Machine-learning estimates, not calculations

## V (110) deposited on TaN (110) (rock salt type)
ML-predicted r2SCAN+rVV10 results
remark: this method has passed no lab check, and failed one on pairs that react
interface separation energy: 4.9 J/m2

## Cs2ZrCl6 (110) [Fm-3m]/Bi2Se3 (0001) [R-3m] junction
ML-predicted r2SCAN+rVV10 results
work of separation per unit area: 0.1 J/m2